Machine-learning estimates, not calculations

At the ML-predicted r2SCAN+rVV10 level, F-43m CdS(110) on Pbcn Rh2S3(010) shows a work of separation (WoS) of 0.97 J/m2.
According to ML-predicted r2SCAN+rVV10, R3m NiS(11-20) on R-3 ZnTiO3(10-14) (remark: this method failed a lab check: work of separation) has a work of separation (WoS) of 0.59 J/m2.
At the ML-predicted r2SCAN+rVV10 level, the bcc Ta(110)/antifluorite Na$_{2}$O(111) interface (remark: this method failed a lab check: work of separation) shows a work of separation (WoS) of 0.48 J/m2.
At the ML-predicted r2SCAN+rVV10 level, Ti(0001) on YB-ended YB2(11−21) (aluminium diboride structure) (remark: this method has passed no lab check, and failed one on pairs that react) shows an interfacial cleavage energy of 4 J/m2.
According to ML-predicted r2SCAN+rVV10, the cubic MgAu(110)/TiO$_{2}$(100) (P4$_{2}$/mnm) interface (remark: this method failed a lab check: work of separation) has a work of separation (WoS) of 0.99 J/m2.
At the ML-predicted r2SCAN+rVV10 level, the orthorhombic PdSi(011)/tetragonal ZrS(001) interface shows a work of separation (WoS) of 1.02 J/m2.
According to ML-predicted r2SCAN+rVV10, the tetragonal CoGa$_{3}$(100)/hexagonal Be(0001) interface has a work of separation (WoS) of 2.23 J/m2.
At the ML-predicted r2SCAN+rVV10 level, Fm-3m Cu(110) on P-6m2 WN(10-12) shows a work of separation (WoS) of 3.86 J/m2.
At the ML-predicted r2SCAN+rVV10 level, the cubic TbHg(111)/C49 ZrSi$_{2}$(010) interface shows a work of separation (WoS) of 2.92 J/m2.
According to ML-predicted r2SCAN+rVV10, the cubic Mo$_{3}$Ga(100)/MAX-phase Zr$_{2}$InN(10$\bar{1}$0) interface has a work of separation (WoS) of 2.7 J/m2.
At the ML-predicted r2SCAN+rVV10 level, the hexagonal Ti$_{2}$GaC(0001)/delafossite PtCoO$_{2}$(0001) interface shows a work of separation (WoS) of 7.29 J/m2.
At the ML-predicted r2SCAN+rVV10 level, the HfSi(111)/Ga(010) interface (remark: this method has passed no lab check, and failed one on pairs that react) shows an interfacial cleavage energy of 2.26 J/m2.
According to ML-predicted r2SCAN+rVV10, the orthorhombic NiSi(001)/cubic TiIr$_{3}$(110) interface has a work of separation (WoS) of 4.92 J/m2.
At the ML-predicted r2SCAN+rVV10 level, Ce(001) on MgF2(101) (rutile structure) (remark: this method failed a lab check: a work of adhesion's change between two substrates) shows an interfacial cleavage energy of 0.78 J/m2.
According to ML-predicted r2SCAN+rVV10, P6/mmm AlB2(0001) on P-3m1 MgCl2(0001) (remark: this method failed a lab check: work of separation) has a work of separation (WoS) of 0.27 J/m2.
At the ML-predicted r2SCAN+rVV10 level, the cubic SrF$_{2}$(111)/cubic Cs$_{2}$GeF$_{6}$(111) interface shows a work of separation (WoS) of 0.21 J/m2.
According to ML-predicted r2SCAN+rVV10, the fcc Cu(110)/tetragonal BiOF(001) interface (remark: this method failed a lab check: work of separation) has a work of separation (WoS) of 0.96 J/m2.
At the ML-predicted r2SCAN+rVV10 level, the Mo$_{2}$N(001)/Al(001) interface (remark: this method has passed no lab check, and failed one on pairs that react) shows an interfacial cleavage energy of 2.91 J/m2.
At the ML-predicted r2SCAN+rVV10 level, R-3m B(01-12) on Pmc21 ScAlN2(010) [wurtzite (10-10)] shows a work of separation (WoS) of 3.08 J/m2.
At the ML-predicted r2SCAN+rVV10 level, the α-Pa(110)/hexagonal WSe$_{2}$(0001) interface (remark: this method failed a lab check: work of separation) shows a work of separation (WoS) of 1.49 J/m2.
According to ML-predicted r2SCAN+rVV10, the cubic Yb(110)/cubic TiN(100) interface has a work of separation (WoS) of 1.26 J/m2.
According to ML-predicted r2SCAN+rVV10, the rhombohedral PdCoO$_{2}$(01$\bar{1}$2)/hexagonal MoS$_{2}$(0001) interface (remark: this method failed a lab check: work of separation) has a work of separation (WoS) of 0.7 J/m2.
According to ML-predicted r2SCAN+rVV10, Pt3Sn(111) on ZrO2(210) (polar orthorhombic hafnia structure) (remark: this method failed a lab check: a work of adhesion's change between two substrates) has an interfacial cleavage energy of 1.21 J/m2.
According to ML-predicted r2SCAN+rVV10, the bcc Li(110)/tetragonal Ba$_{3}$In$_{2}$O$_{6}$(001) interface (remark: this method failed a lab check: work of separation) has a work of separation (WoS) of 1.06 J/m2.
According to ML-predicted r2SCAN+rVV10, R-3m PtTe(0001) on Pm-3m YPd3(100) has a work of separation (WoS) of 1.91 J/m2.
At the ML-predicted r2SCAN+rVV10 level, P6/mmm NbB2(0001) on P-3m1 PdTe2(0001) shows a work of separation (WoS) of 2.84 J/m2.
According to ML-predicted r2SCAN+rVV10, I4/mmm WSi2(001) on Fm-3m K2O(110) (remark: this method failed a lab check: work of separation) has a work of separation (WoS) of 2 J/m2.
According to ML-predicted r2SCAN+rVV10, the cubic Ir(100)/defect chalcopyrite ZnAl$_{2}$Se$_{4}$(100) interface (remark: this method failed a lab check: work of separation) has a work of separation (WoS) of 2.39 J/m2.
At the ML-predicted r2SCAN+rVV10 level, the cubic Mo$_{3}$Ga(110)/cubic ZrO$_{2}$(110) interface (remark: this method failed a lab check: work of separation) shows a work of separation (WoS) of 2.26 J/m2.
According to ML-predicted r2SCAN+rVV10, the cubic ScB$_{12}$(110)/orthorhombic Pd$_{3}$B(001) interface has a work of separation (WoS) of 3.42 J/m2.
According to ML-predicted r2SCAN+rVV10, P-3m1 PdTe2(0001) on Pmn21 WTe2(001) has a work of separation (WoS) of 0.34 J/m2.
According to ML-predicted r2SCAN+rVV10, the rutile CoF$_{2}$(100)/cubic ZnS(110) interface has a work of separation (WoS) of 0.51 J/m2.